Formula & Space group & Case & Method & Result \\
\hline
MgNi4Cu & No. 216 & neutral Ni vacancy, Ni-rich & ML-DFT (r2SCAN) & change of net moment -0.20 μB \\
Ba4La2Bi2Pb2O15 & No. 2 & at 300 K & ML-DFT (r2SCAN) & median free path (heat carriers) 8.0 nm \\
Ti4AlCo2B2C2 & No. 225 & - & ML-DFT (r2SCAN) & wavelength (dip in reflectance) 532 nm \\
MgMoN2 & No. 160 & - & ML-DFT (r2SCAN) & predicted least direct gap 1.81 eV \\
SrCaSbN2 & No. 107 & - & ML-DFT (r2SCAN) & reflectance (633 nm) 31.1 % \\
SmV14Zn7C21 & No. 174 & - & ML-DFT (r2SCAN) & density 5.90 g/cm³ \\
Ca2Rh2Sn3 & No. 12 & - & ML-DFT (r2SCAN) & cohesive energy 4.22 eV/atom \\
YZrCu4Al2 & P4/mmm & - & ML-DFT (r2SCAN) & states at Fermi level 0.275 per eV per atom \\
BiPO4 & Pnma & - & ML-r2SCAN+rVV10 & distance to the next valence band 0.000 eV \\
NIr2 & P63/mmc & - & ML-DFT (r2SCAN) & lead of parallel spins over the best other order -2 meV per magnetic atom \\
BiBr3 & No. 162 & - & ML-r2SCAN+rVV10 shifted to the HSE06 gap & refractive index at 589 nm 2.40 \\
C6H16F6N4O4Re & No. 2 & - & ML-r2SCAN+rVV10 & predicted least direct gap slope with log volume 0.38 eV \\
ZrCr2In4Rh3 & No. 123 & - & ML-DFT (r2SCAN) & states at the Fermi level 0.406 per eV per atom \\
Ag2CdGeSe2S2 & No. 5 & - & ML-r2SCAN+rVV10 shifted to the HSE06 gap & predicted onset above band gap 0.085 eV \\
WB2 & No. 166 & - & ML-DFT (r2SCAN) & absorption of a small sphere in water (400 to 700 nm) 15.0 μm²/μm³ \\
GaTiRh3Se8 & No. 160 & - & ML-DFT (r2SCAN) & predicted gap slope with log volume 0.59 eV \\